Machine-learning estimates, not calculations

tetragonal TiH₂ (101) on cubic AlP (110)
functional: estimated r²SCAN+rVV10
remark: this method failed a lab check: work of separation
work of separation: 1.2 J m-2

B2 TmTl (110) on 1T-PtTe₂ (0001)
functional: estimated r²SCAN+rVV10
work of separation: 1.4 J m-2

hexagonal Zr₃Al₃C₅ (0001) on trigonal La₂O₃ (0001)
functional: estimated r²SCAN+rVV10
remark: this method failed a lab check: work of separation
work of separation: 1.6 J m-2

monoclinic TaSb₂ (101̄) on α-Ti₃SiC₂ (0001)
functional: estimated r²SCAN+rVV10
work of separation: 2.8 J m-2

cubic CdTe (100) on cubic ScPtSb (100)
functional: estimated r²SCAN+rVV10
work of separation: 1.4 J m-2

cubic Laves phase ZrW₂ (111) on CsCl-type TbMg (110)
functional: estimated r²SCAN+rVV10
work of separation: 3.2 J m-2

Pm-3n Nb3Ge(100) on Fm-3m PbTe(100)
functional: estimated r²SCAN+rVV10
remark: this method failed a lab check: work of separation
work of separation: 1.8 J m-2

cubic LaSb (100) on rhombohedral CdCl₂ (0001)
functional: estimated r²SCAN+rVV10
remark: this method failed a lab check: work of separation
work of separation: 0.2 J m-2